Learned estimates of DFT results for known or invented materials (not simulated directly)

Crystal & Symmetry & System & Theory & Remark & Result \\
\hline
amorphous Si-Ti-Ta (28 at.% Ti and 10 at.% Ta, balance Si) & - & - & ML-r²SCAN & a learned potential made the glass; the modulus is about 15% above a fully relaxed glass's & elastic modulus 154 GPa \\
CrGeAs & P4/nmm & (103) surface plane & ML-r²SCAN & - & surface energy 0.85 J/m² \\
Bi$_4$Pd$_3$Rh$_2$ & P6$_3$/mmc & - & ML-r2SCAN+rVV10 & - & formation energy per atom -0.18 eV per atom \\
amorphous Pb47Hf24La20Sc9 oxide & - & - & ML-r2SCAN+rVV10 & a learned potential made the glass & energy of formation ΔE$_f$ -2.72 eV per atom \\
BaAg$_3$ & Pm$\bar{3}$n & (211) surface plane & ML-r²SCAN & - & DFT-r2SCAN H$_2$O adsorption energy -0.79 eV \\
Ga$_3$F$_8$ & Aea2 & - & ML-HSE & - & high-frequency dielectric constant ε$_∞$ 2.29 \\
Co$_2$Y$_3$Ge$_3$ & Cmcm & - & ML-r²SCAN & - & resistivity ρ at 300 K 66 μΩ-cm \\
Zn$_2$GaCa$_2$P$_3$ & P6$_3$/mmc & - & ML-r²SCAN & without LO-TO splitting & highest optical phonon frequency at Γ 331 cm⁻¹ \\
Nb$_2$AlLi$_7$O$_{10}$ & P1 & - & ML-r²SCAN & - & high-frequency dielectric constant ε$_∞$ 3.66 \\
ordered CsCd$_{0.4}$Hg$_{0.6}$Cl$_3$ & Cmcm & - & ML-r2SCAN+rVV10 & - & estimated electronic band gap 1.90 eV \\
GaSb/In0.9375Al0.0625As0.625P0.375 on InP(001) & - & - & ML-HSE06+SOC & this method failed a lab check & conduction band lineup (In$_{0.9375}$Al$_{0.0625}$As$_{0.625}$P$_{0.375}$ measured from GaSb) -0.77 eV \\
ScZr$_7$As$_5$ & P4/nmm & - & ML-r²SCAN & - & G 62 GPa \\